README: all listed values are machine-learned estimates of what the stated method would give and should not be cited as calculations or measurements. Some random noise has been added.

Modelling the first-neighbour pair formed by a single Zr vacancy and an extra Fe atom between lattice sites in HfZrO4 (Pc) with ML-predicted HSE06, one finds that the binding energy (drop in energy from two distant neutral defects to one neutral pair) is about 8.7 eV.
Method: ML-predicted HSE06; property: pair binding strength (energy by which the neutral pair lies below its separate neutral constituents); structure: WSe2 (P63/mmc) containing one Hf atom in an interstitial position and Cr occupying one W site as nearest neighbours; value: 1.0 eV.
For the neutral complex binding energy for one Sr atom in place of a host Ce atom and the Ru_Ce substitutional defect on neighbouring sites in CeO2 (Fm-3m), the ML-predicted HSE06 value is about 0.61 eV.
ML-predicted HSE06 binding energy (separated minus paired, all defects neutral) for a pair of adjacent defects in zinc-blende BAs comprising interstitial N and the Zr_B substitutional defect: 2.4 eV.
The ML-predicted HSE06 result for the pair dissociation energy (energy needed to split the neutral pair into isolated neutral defects) of TiO2 (I41/amd) containing an extra Pt atom between lattice sites and the Zr-on-Ti substitution as nearest neighbours is 1.0 eV.
Property: neutral-pair binding energy; system: P substituting for N as a nearest neighbour of a single Pd interstitial in β-Si3N4; ML-predicted HSE06 value: 1.4 eV.
The short answer is that the ML-predicted HSE06 binding energy (drop in energy from two distant neutral defects to one neutral pair) for the nearest-neighbour pair of Sr on the Y sublattice and an extra Zr atom between lattice sites in Y2O3 (Ia-3) is 5.3 eV.
The short answer is that the ML-predicted HSE06 complex binding energy (sum of the two neutral formation energies minus that of the neutral pair) for the H-on-Se substitution as a nearest neighbour of Y at a site normally held by Zn in zinc-blende ZnSe is 1.7 eV.
Property: pair binding energy (neutral charge states, negative if unbound); system: a single O vacancy next to substitutional Mn on the Y site in Y2O3; ML-predicted HSE06 value: 1.4 eV.
Evaluating the defect-defect binding energy for a single Al atom replacing Sc and Bi substituting for O in adjacent positions in the Sc2O3 lattice (remark: all defects neutral) with ML-predicted HSE06 gives 1.1 eV.
Density functional theory with ML-predicted HSE06 puts the binding energy (neutral pair relative to its separate neutral parts, positive if bound) for a defect pair in In2O3 with Mn on the In sublattice next to one Ag atom in an interstitial position at 0.12 eV.
ML-predicted HSE06 | the 1NN complex of an interstitial Pd atom with a vacancy left by a missing O atom in Sc2O3 (Ia-3) | neutral-pair binding energy | 3.53 eV
Within ML-predicted HSE06, the binding energy (separated minus paired, all defects neutral) for a pair of adjacent defects in GaSb comprising a single Te atom replacing Sb and interstitial F comes to 1.1 eV.
With the ML-predicted HSE06 functional, the neutral complex binding energy for monoclinic ZrO2 containing the Cl interstitial and Hf occupying one Zr site as nearest neighbours works out to 1.0 eV.
Q: What is the ML-predicted HSE06 defect-defect binding energy for the Hf_Sn substitutional defect and one S atom in place of a host O atom in adjacent positions in the litharge-type SnO lattice (remark: all defects neutral)? A: -0.2 eV.
